Sc<sub>3</sub>BiTe<sub>6</sub> [#1] was studied in ML-r²SCAN+D4, where its ΔH<sub>f</sub> equals -1.11 eV per atom.